Surrogate-model predictions for materials that may not exist

With ML-r2SCAN with HSE06 band edges, we obtain for interstitial Cl in Sc2O3 (space group C2/m) (in the growth that favours it most) (remark: further charges may be stable) a defect formation energy E^f for a mid-gap Fermi level of 5.24 eV.

With ML-r2SCAN meta-GGA, we obtain for a (010)-oriented surface of Mg₇Zn₁₄Cu₃Ag₁₂Sn₂ (space group C2, No. 5) a γ_surf of 0.91 J/m2.